Estimated by a model fitted to DFT

Within estimated r²SCAN+rVV10, a NbRh3(100) (Pm-3m)/BaWO4(001) (I4_1/a) stack (remark: this method failed a lab check: work of separation) is found to have a W_sep of 1.69 J m-2.

Within estimated r²SCAN+rVV10, a NdZn(110) (Pm-3m)/CuInSe2(101) (I-42d) stack (remark: this method failed a lab check: work of separation) is found to have a W_sep of 1.81 J m-2.